These calculated values have been blurred a little, so none is exact

formula  space group  case  theory  remark  result
β-Si3N4  P63/m  Ge on Si's site next to Ge on Si's site  approximate DFT-HSE06  -  E_bind (Ge_{Si}[-2] + Ge_{Si}[0] → (Ge_{Si}-Ge_{Si})[-2], positive if bound) 0.28 eV
alpha-quartz SiO2  P3221  Al on Si's site next to C on O's site  approximate DFT-HSE06  -  E_bind (Al_{Si}[-1] + C_{O}[+2] → (Al_{Si}-C_{O})[+1], positive if bound) 2.81 eV
monoclinic HfO2  P21/c  Al on Hf's site next to Ti on Hf's site  approximate DFT-HSE06  -  E_bind (Al_{Hf}[0] + Ti_{Hf}[0] → (Al_{Hf}-Ti_{Hf})[0], positive if bound) 0.43 eV
InGaZnO4  P2/m  F on O's site next to F on O's site, an ordered alloy  approximate DFT-HSE06  -  E_bind (F_{O}[+1] + F_{O}[+1] → (F_{O}-F_{O})[+2], positive if bound) -0.57 eV
wurtzite gallium nitride  P6_3mc, No. 186  Sc_{Ga}–B_{Ga} pair  approximate DFT-HSE06  -  E_bind (B_{Ga}[+1] + Sc_{Ga}[0] → (B_{Ga}-Sc_{Ga})[+1], positive if bound) 0.44 eV
3C-SiC  F-43m  C on Si's site next to a vacancy of Si  approximate DFT-HSE06  C_Si–v_Si can rearrange into a lower defect; v_Si can rearrange into a lower defect  E_bind (Fermi level at the conduction band minimum, positive if bound) 0.12 eV
cubic Y2O3  Ia-3  Al on Y's site next to a vacancy of Y  approximate DFT-HSE06  the host may rearrange around Al_Y–v_Y(0)  E_bind (Al_{Y}[0] + Vac_{Y}[0] → (Al_{Y}-Vac_{Y})[0], positive if bound) 0.93 eV
beta-gallium oxide  C2/m, No. 12  In_{Ga}–Hf_{Ga} pair  approximate DFT-HSE06  -  E_bind (Fermi level at the conduction band minimum, positive if bound) -0.01 eV
bixbyite indium oxide  Ia-3, No. 206  N_{O}–Al_{In} pair  approximate DFT-HSE06  -  E_bind (Al_{In}[0] + N_{O}[+2] → (Al_{In}-N_{O})[+2], positive if bound) 0.79 eV
theta-alumina  C2/m, No. 12  N_{O}–F_{O} pair  approximate DFT-HSE06  -  E_bind (F_{O}[+1] + N_{O}[+1] → (F_{O}-N_{O})[+2], positive if bound) 0.18 eV
sinoite (disilicon dinitride oxide)  -  N_{O}–N_{O} pair  approximate DFT-HSE06  -  E_bind (neutral defects, positive if bound) 0.55 eV
wurtzite aluminum nitride  -  Sc_{Al}–Li_{Al} pair  approximate DFT-HSE06  -  E_bind (Li_{Al}[-2] + Sc_{Al}[0] → (Li_{Al}-Sc_{Al})[-2], positive if bound) 0.52 eV
boron nitride  F-43m, No. 216  Vac_{N}–Mg_{B} pair  approximate DFT-HSE06  v_N can rearrange into a lower defect  E_bind (Mg_{B}[-1] + Vac_{N}[0] → (Mg_{B}-Vac_{N})[-1], positive if bound) 3.12 eV
ordered Hf0.5Zr0.5O2  Pc, No. 7  W_{Hf}–Al_{Hf} pair, an ordered alloy  approximate DFT-HSE06  -  E_bind (Al_{Hf}[-1] + W_{Hf}[+1] → (Al_{Hf}-W_{Hf})[0], positive if bound) 0.76 eV
diamond cubic Si  Fd-3m  B on Si's site next to a vacancy of Si  approximate DFT-HSE06  -  E_bind (B_{Si}[-1] + Vac_{Si}[+1] → (B_{Si}-Vac_{Si})[0], positive if bound) 0.95 eV
zirconium silicate  I4_1/amd, No. 141  N_{O}–Al_{Si} pair  approximate DFT-HSE06  -  E_bind (neutral defects, positive if bound) 1.24 eV